Estimated by a model fitted to DFT

- BaWO4 (001) (I41/a) covered by Cs2S3 (010) (Cmc21): estimated r²SCAN+rVV10 work per unit area to separate the interface into two free surfaces 0.3 J/m^2
- Ga2AsP (112) (P-4m2) [zincblende (110)] covered by Ta (110) (Im-3m): estimated r²SCAN+rVV10 (remark: this method failed a lab check: work of separation) work per unit area to separate the interface into two free surfaces 2.8 J/m^2
- ThRh3 (110) (Pm-3m) covered by TiSi (110) (Pnma): estimated r²SCAN+rVV10 work per unit area to separate the interface into two free surfaces 4.8 J/m^2
- NaRhO2 (10-14) (R-3m) covered by Si (100) (Fd-3m): estimated r²SCAN+rVV10 work per unit area to separate the interface into two free surfaces 2.3 J/m^2
- Sb (0001)/Nb-terminated Nb2AlC (0001) interface: estimated r²SCAN+rVV10 (remark: this method has passed no lab check, and failed one on pairs that react) reversible work per unit area to separate the interface into two free surfaces 2.2 J/m^2
- P4/nmm HfSiS(001) on Fm-3m LaBi(100): estimated r²SCAN+rVV10 work per unit area to separate the interface into two free surfaces 0.5 J/m^2
- YZn (100) (Pm-3m) covered by NiMnSb (111) (F-43m): estimated r²SCAN+rVV10 work per unit area to separate the interface into two free surfaces 3 J/m^2
- CaF2 (110) (Fm-3m) covered by LaPt2 (110) (Fd-3m): estimated r²SCAN+rVV10 (remark: this method failed a lab check: work of separation) work per unit area to separate the interface into two free surfaces 1.2 J/m^2